Surrogate-model predictions

monoclinic HfO2, nearest-neighbor pair of interstitial nitrogen and calcium in place of one hafnium atom
functional: estimated HSE06
remark: shallow levels aren't counted
ε(+1/0) − E_V: 1.61 eV